| Formula | Method | Remark | Elastic modulus (E) [GPa] |
|---|---|---|---|
| amorphous Zr–Zn–Si–O (19.4 at.% Zr, 11.9 at.% Zn, 6 at.% Si and 62.7 at.% O) | ML-r2SCAN+rVV10 | a learned potential made the glass | 114 |
| amorphous InS (atomic ratio In:S = 11:89) | ML-r2SCAN+rVV10 | a learned potential made the glass | 14.5 |